Estimated by a model fitted to DFT

Formula; Functional; Remark; Result
NiAs(101̄0) deposited on ScSi(010); ML-r²SCAN+rVV10; -; interface separation energy 2.14 J m-2
TiS₃(001) deposited on B(112̄0); ML-r²SCAN+rVV10; -; interface separation energy 2.44 J m-2
MnPd(110) deposited on hexagonal CdS(101̄0); ML-r²SCAN+rVV10; this method failed a lab check: work of separation; interface separation energy 1.28 J m-2
ZrTe(112̄0) deposited on V(100); ML-r²SCAN+rVV10; -; interface separation energy 2.26 J m-2
RbF(100) deposited on SrCN₂(112̄0); ML-r²SCAN+rVV10; -; interface separation energy 0.47 J m-2
TmTl(100) deposited on Hf₅Te₄(110); ML-r²SCAN+rVV10; -; interface separation energy 1.76 J m-2
P63/mmc ScTe(10-11) on Im-3m Li(110); ML-r²SCAN+rVV10; -; interface separation energy 1.12 J m-2
R-3m Bi(01-12) on P63/mmc BN(0001); ML-r²SCAN+rVV10; this method failed a lab check: work of separation; interface separation energy 0.32 J m-2
NbSe₂(0001) deposited on CaCd₂Sb₂(0001); ML-r²SCAN+rVV10; this method failed a lab check: work of separation; interface separation energy 0.59 J m-2
InVO₄(010) deposited on CaZn₂P₂(0001); ML-r²SCAN+rVV10; -; interface separation energy 0.79 J m-2
CuFeO₂(011̄2) deposited on monoclinic Ga₂O₃(100); ML-r²SCAN+rVV10; -; interface separation energy 1.69 J m-2
Pt₂B(101̄0) deposited on HfTe₂(0001); ML-r²SCAN+rVV10; -; interface separation energy 0.86 J m-2
Cs₂O(0001) deposited on tetragonal ZrO₂(101); ML-r²SCAN+rVV10; -; interface separation energy 0.4 J m-2
P4/nmm HfSiS(001) on Pnma Ca2Sn(100); ML-r²SCAN+rVV10; this method failed a lab check: work of separation; interface separation energy 0.75 J m-2
TaN(101̄0) (P6̄m2) deposited on tetragonal GeO₂(100); ML-r²SCAN+rVV10; this method failed a lab check: work of separation; interface separation energy 1.24 J m-2
P6/mmm YCo5(0001) on C2/m NbAs2(001); ML-r²SCAN+rVV10; -; interface separation energy 3.55 J m-2
Ir₂Si(010) deposited on BeSe(100); ML-r²SCAN+rVV10; this method failed a lab check: work of separation; interface separation energy 1.54 J m-2
TiAl(110) deposited on BiCuS₂(001); ML-r²SCAN+rVV10; this method failed a lab check: work of separation; interface separation energy 1.97 J m-2
LaMg₂(100) deposited on Mo₂B(001); ML-r²SCAN+rVV10; -; interface separation energy 2.78 J m-2
P-62m Pd2Si(11-21) on R-3m PtCoO2(0001); ML-r²SCAN+rVV10; -; interface separation energy 5.08 J m-2
NiMnSb(100) deposited on Ca(100); ML-r²SCAN+rVV10; -; interface separation energy 2.35 J m-2
LiCl(110) covered by Pt(001); ML-r²SCAN+rVV10; this method failed a lab check: a work of adhesion's change between two substrates; work of interfacial separation per unit area 0.71 J m-2
I-42m Cu2CdGeTe4(001) on Pm-3m CsAu(100); ML-r²SCAN+rVV10; -; interface separation energy 0.7 J m-2
Pm-3m BaMoO3(110) on Pbam Bi2Al4O9(100); ML-r²SCAN+rVV10; this method failed a lab check: work of separation; interface separation energy 1.25 J m-2
Pnma TiB(001) on R-3m NaRhO2(10-14); ML-r²SCAN+rVV10; this method failed a lab check: work of separation; interface separation energy 4.05 J m-2
BeTe(100) deposited on SiO₂(001) (I4̄2d); ML-r²SCAN+rVV10; -; interface separation energy 1.82 J m-2
FeSe₂(010) deposited on rhombohedral GeTe(112̄0); ML-r²SCAN+rVV10; -; interface separation energy 0.51 J m-2
Fm-3m PbS(100) on Pm-3m SrZrO3(100); ML-r²SCAN+rVV10; -; interface separation energy 1.33 J m-2
R-3m Pt3Te4(0001) on P4/mmm BaNb4O6(001); ML-r²SCAN+rVV10; -; interface separation energy 0.81 J m-2
P63/mmc YSF(0001) on Cmcm CaSO4(100); ML-r²SCAN+rVV10; -; interface separation energy 0.67 J m-2
Pm-3m ScAl3(110) on Pbca PdS2(001); ML-r²SCAN+rVV10; this method failed a lab check: work of separation; interface separation energy 1.6 J m-2
Ti₂AlN(0001) deposited on PaIr₃(110); ML-r²SCAN+rVV10; -; interface separation energy 5.75 J m-2